According to ML-r²SCAN, BaAg2Pd3 (P6/mmm) has a lowest plasma frequency of 3.5 eV.

According to ML-r²SCAN, Ni5MgZn6 (Immm) has a lowest plasma frequency of 4.5 eV.

According to ML-r²SCAN, CeSnGe2 (Cmcm) has a lowest plasma frequency of 2.2 eV.

At the ML-r²SCAN level, Zr2MnGe4 (P21/c) shows a lowest plasma frequency of 1.8 eV.

According to ML-r²SCAN, W2CrFe (Immm) has a lowest plasma frequency of 3.3 eV.

According to ML-r²SCAN, Zr9Co2Al3 (P-3m1) has a lowest plasma frequency of 2.1 eV.

At the ML-r²SCAN level, Sr2Pd6BP (Cmmm) shows a lowest plasma frequency of 2.7 eV.

At the ML-r²SCAN level, Rh4Pt5Zn (P4/mmm) shows a lowest plasma frequency of 4.4 eV.

At the ML-r²SCAN level, Ca3Au14Bi (P3m1) shows a lowest plasma frequency of 2.9 eV.

According to ML-r²SCAN, BaRuZn2Ge (P4/mmm) has a lowest plasma frequency of 3.0 eV.

According to ML-r²SCAN, Sc2CoAl4Si2 (I4/mmm) has a lowest plasma frequency of 1.9 eV.

At the ML-r²SCAN level, Zn2InSi3Pd9Rh3 (Pm) shows a lowest plasma frequency of 3.2 eV.

At the ML-r²SCAN level, ZnRh8 (I4/mmm) shows a lowest plasma frequency of 4.1 eV.

At the ML-r²SCAN level, ScMoSi (I4/mmm) shows a lowest plasma frequency of 2.9 eV.

At the ML-r²SCAN level, V4MnRu (Cmmm) shows a lowest plasma frequency of 3.5 eV.

According to ML-r²SCAN, La4CrNiRu2 (R-3m) has a lowest plasma frequency of 2.6 eV.